A machine-learned model estimated all of the following values to approximate the stated functional; they are not calculations or measurements. Some random noise has been added.

The surrogate r2SCAN result for the best-site segregation energy (interface minus semiconductor interior) of the TaGe2/Si(110) heterointerface hosting substitutional N (remark: an idealized interface) is -2.51 eV.
For the 1NN complex of an extra Na atom between lattice sites with the F_i defect in HfZrO4, the surrogate HSE06 pair binding energy (neutral charge states, negative if unbound) is 4.2 eV.
Our surrogate HSE06 estimate of the binding energy (drop in energy from two distant neutral defects to one neutral pair) for Mo on the Al sublattice and one Mo atom in place of a host La atom on neighbouring sites in LaAlO3 (R-3c) is 0.7 eV.
For the In(101)/C40-type NbSi2(0001) interface with 1.0e15 O atoms per square centimetre (remark: this method has passed no lab check, and failed one on pairs that react), we find the surrogate r2SCAN+rVV10 relaxed work of separation to be 0.6 J/m2.
The binding energy (separated minus paired, all defects neutral) for an interstitial Pd atom as a nearest neighbour of a single Ba atom replacing Ga in GaAs, according to surrogate HSE06, is 1.8 eV.
The predicted segregation energy per atom (most stable interface position minus a position inside the semiconductor) for one N atom in an interstitial position at the plane of contact between CuAl2 (relaxed from COD 9012196) and Ge(110) (remark: an idealized interface), using surrogate r2SCAN, is about -3.9 eV.
Modelling Mg substituting for B in the first coordination shell of Na substituting for B in zinc-blende BAs with surrogate HSE06, one finds that the pair binding energy (neutral charge states, negative if unbound) is 1.1 eV.
In this work, the bulk-to-interface segregation energy for an extra Hf atom between lattice sites in the interfacial region of ScIr2/SiGe(110) (remark: an idealized interface) at the surrogate r2SCAN level is -3.20 eV.
Question: For AlAs (F-43m) containing an extra Na atom between lattice sites and Co at a site normally held by Al as nearest neighbours, what is the binding energy (energy released when two neutral defects form a neutral pair) in surrogate HSE06? Answer: 0.6 eV.
For substitutional Pd on the Si site next to a substitutional Pd atom in Si (Fd-3m), the binding energy (energy released when two neutral defects form a neutral pair) at the surrogate HSE06 level of theory is about 0.8 eV.
Question: For fluorite-type SrF2(110) covered first with 2.8e14 atoms/cm² of C and then with Pt(111) (remark: not checked against measurements), what is the relaxed adhesion energy (work per area to split the interface, minimized over which surface keeps the impurity) in surrogate r2SCAN? Answer: 0.3 J/m².
[surrogate HSE06] The cluster binding energy (isolated neutral vacancy and dopants minus the neutral cluster) for a vacant site bordered by two B and two S in substitutional positions in Ge (Fd-3m) is 4.61 eV.
The table lists the surrogate r2SCAN+rVV10 film-substrate work of separation (including relaxation, with the impurity remaining on the surface where it is more stable) for Re(0001) bonded to MoO2(010) (tugarinovite structure) with S at an areal density of 6.2 nm^-2 in between (remark: this method has passed no lab check, and failed one on pairs that react) as about 0.5 J/m2.
Going by surrogate HSE06, the pair binding energy (neutral charge states, negative if unbound) for a single Pt interstitial immediately neighbouring Sb occupying one Ge site in Ge should be 0.76 eV.
